* GaMg₂AgS₄(001) (I-42m), from the bulk band edges: ML-r2SCAN ionization potential 7.25 eV
* Co₃ThY₅C₆ (Imm2): ML-r2SCAN bulk elastic modulus 115 GPa